Neural-network predictions for real and hypothetical materials (not first-principles results)

orthorhombic VBiCa2O6 (space group Cmc21), Bi antisite on the Ca site (Bi_Ca)
functional: ML-DD-RSH-CAM
remark: further charges may be stable
(+/0) thermodynamic transition level below the conduction band edge: 1.75 eV

Ca(AsF6)F (space group R3m), interstitial F
functional: ML-r2SCAN with HSE06 band edges
remark: further charges may be stable
(+/0) thermodynamic transition level below the conduction band edge: 6.34 eV